ML estimates for possibly hypothetical materials

Fe5Al3 in Im-3m, neutral Fe vacancy, Fe-rich | ML-r²SCAN | energy of formation 0.7 eV
strontium yttrium tantalate (Sr2YTaO6) in #87 | ML-GW (G₀W₀@r2SCAN) | estimated band gap 6.1 eV
KO6PU in #2 | ML-r²SCAN | modulus of elasticity in shear 18 GPa
barium cadmium tantalate (Ba3CdTa2O9) in #164, at 300 K | ML-r2SCAN+U | κ_L (isotopically pure) 3.0 W/m-K
1L-ZrSe3 in contact with RhTe2 | ML-r2SCAN+rVV10 with HSE06 band edges (remark: this method failed a lab check) | Schottky barrier Φ_n 0.5 eV
amorphous aluminum hafnium oxynitride (Al0.54Hf0.46O1.014N0.477) | ML-r2SCAN+rVV10 (remark: a learned potential made the glass) | Young modulus 167 GPa
N2O3Zr3 in #8, hydrogen interstitial (H_i), in the growth that favours it most | ML-r2SCAN with HSE06 band edges (remark: further charges may be stable) | ΔH_f (E_F = E_VBM + E_g/2) 0.7 eV
CO7SiY2 in #2 | ML-HSE | ε_inf 3.2
BaK2Se4Th in #10 | ML-r2SCAN+rVV10 | effective mass of electrons 0.8 m_e
Mg3Al2N4 in C2/c, interstitial H | an ML model of the study of a defect (r2SCAN, against HSE06's band edges) (remark: further charges may be stable) | E_f(defect) at E_F = (E_V + E_C)/2 for the most favorable chemical potentials 1.1 eV
C2GdIn in #38 | ML-r²SCAN | bulk elastic modulus 102 GPa
Li2Nb4O13Sr2 in #193, tungsten-on-niobium substitution (WNb), in the growth that favours it most | ML-r2SCAN with HSE06 band edges (remark: further charges may be stable) | ΔH_f (E_F = E_VBM + E_g/2) -1.2 eV
As3La6SbTe2 in #12 | ML-r2SCAN+rVV10 | modulus of elasticity in shear 38 GPa
LaS8Sc3 in #4 | ML-r²SCAN | modulus of elasticity in shear 39 GPa
Ge2P2S6 in #187 | ML-r2SCAN+rVV10 | valence-band hole effective mass 1.0 m_e
amorphous La0.62Si0.23Sr0.15O1.54 | ML-r²SCAN (remark: a learned potential made the glass) | estimated bandgap energy with band tails included 4.1 eV
CaTe3Zn2 in #9, antisite zinc on the tellurium sublattice (ZnTe) | ML-HSE (remark: further charges may be stable) | acceptor level (−/0) above E_v 1.8 eV
CuZn (110) bonded to KBr (001) | ML-r2SCAN+rVV10 with HSE06 band edges | Schottky barrier Φ_n 3.0 eV
trigonal Ag2F (10-10) grown on hexagonal BeO (10-10) | ML-r2SCAN+rVV10 (remark: this method failed a lab check) | separation work 1.2 J/m2
PdZn/InGaP2 (110) metal-semiconductor junction | ML-r2SCAN with HSE06 band edges (remark: this method failed a lab check) | Schottky barrier Φ_n 0.9 eV
Na(110) on TaSi2(10−11) (C40 structure) | ML-r2SCAN+rVV10 (remark: this method failed a lab check) | ideal work of separation (W_sep) 1.3 J/m2
AlCa3Cs3P4 in #186 | ML-r²SCAN (remark: without LO-TO splitting) | highest phonon wavenumber at q = 0 (without LO–TO splitting) 381 cm⁻¹
amorphous Ca0.6Si0.4O1.4/4H-SiC gate stack | ML-r2SCAN with hybrid band edges (remark: a learned potential made the glass; this method failed a lab check) | conduction band step from the semiconductor to the insulator 1.0 eV
BaIn12Ir6 (20-25) in #166 | an ML model of the study of adsorption in HSE06 (starting from r2SCAN+rVV10's structures) | ΔE_ads(CO) at the HSE06 level -2.4 eV